Machine-learning estimates, not calculations

Li on Hf's site next to P on O's site in ferroelectric orthorhombic HfO2 was studied in ML-HSE06 (remark: shallow levels aren't counted), where its energy of the -2/-4 transition below the conduction band bottom equals 2.52 eV.

The first-neighbour pair formed by the N-on-O substitution and substitutional S on the O site in α-Al2O3 [R-3c] was studied in surrogate HSE06 (remark: shallow levels aren't counted), where its energy of the +5/+4 transition below the conduction band bottom equals 7.81 eV.

Within ML-HSE06, a complex of interstitial H and a single Nb atom replacing Al at nearest-neighbour separation in wurtzite AlN (remark: shallow levels aren't counted) is found to have a charge transition level (+3/+1) below the conduction band minimum of 3.98 eV.

Ag on Mg's site next to Ca on Mg's site in MgO [Fm-3m] was studied in surrogate HSE06 (remark: shallow levels aren't counted), where its charge transition level (+1/0) below the conduction band minimum equals 5.8 eV.

Si at a site normally held by Be next to an empty O lattice site in wurtzite BeO was studied in ML-predicted HSE06 (remark: shallow levels aren't counted), where its CBM-referenced depth of ε(+1/0) equals 3.4 eV.

Within ML-HSE06, the first-neighbour pair formed by an empty W lattice site and the Mg_W substitutional defect in bulk 2H-WSe2 (remark: shallow levels aren't counted) is found to have a transition level below conduction band (0/-1) of 0.84 eV.

Within ML-estimated HSE06, Ru substituting for C as a nearest neighbour of interstitial N in 4H-SiC (remark: shallow levels aren't counted) is found to have a ε(+3/+2) measured down from the conduction band edge of 2.49 eV.

Within ML-predicted HSE06, Ag on Si's site next to Sb on Si's site in diamond cubic Si [Fd-3m] (remark: shallow levels aren't counted) is found to have a CBM-referenced depth of ε(0/-1) of 0.35 eV.